All results below come from a machine-learned surrogate that estimates what the named method would give; none is a calculation or measurement. Some random noise has been added.

If you need the work of separation after relaxation for the Rh(111)/CoSi(001) (FeSi structure) interface with Cl at 0.20 monolayer coverage (remark: this method has passed no lab check, and failed one on pairs that react), estimated r2SCAN+rVV10 gives 1.6 J/m2.
For the Cu_Si substitutional defect and the Na_Si substitutional defect in adjacent positions in the SiGe, ordered as zinc blende (the real alloy is random) lattice, we find the estimated HSE06 pair binding energy (energy of the isolated neutral defects minus that of the neutral pair) to be 1.2 eV.
The value we adopt for the estimated r2SCAN+rVV10 work of separation after relaxation of CuAu(101) on SiC(10-10) (4H structure) with 7.3e14 atoms/cm² of S between them (remark: this method failed its lab check) is 0.8 J/m2.
The estimated r2SCAN bulk-to-interface segregation energy for a single Pd interstitial at the junction of NbAl3 and Si(001) (remark: an idealized interface) is -1.2 eV.
Applied to the Sb-on-Si substitution sitting between the Ag film and the SiGe(001) surface (remark: an idealized interface), estimated r2SCAN gives the segregation energy (best interface site versus semiconductor bulk, negative values favour pile-up) as -1.23 eV.
With exchange and correlation described by estimated r2SCAN, the work of separation for the Ag(001)/VC(001) (rock salt structure) junction incorporating 6.5e14 S atoms per square centimetre (remark: not checked against measurements) is about 0.5 J/m².
The binding energy (energy released when two neutral defects form a neutral pair) that estimated HSE06 assigns to the Cr_Si substitutional defect paired with an extra vanadium atom between lattice sites at nearest-neighbour distance in SiGe (F-43m) is 2.8 eV.
Using estimated r2SCAN+rVV10, we find that the relaxed adhesion energy (work per area to split the interface, minimized over which surface keeps the impurity) for TiSi-ended Ti5Si3(10-11) (Mn5Si3 structure) coated with Cr(110), with Cl at 0.60 monolayer coverage at the boundary (remark: this method has passed no lab check, and failed one on pairs that react) is 1.0 J/m².
As for the first-neighbour pair formed by the Ti_i defect and the Ag-on-Sn substitution in SnO, the pair binding energy (neutral charge states, negative if unbound) with estimated HSE06 comes out at about 2.4 eV.
Within the estimated HSE06 approximation, the binding energy for the nearest-neighbour pair of As occupying one Sn site and the O monovacancy in SnO2 (P42/mnm) (remark: all defects neutral) takes the value about 0.4 eV.
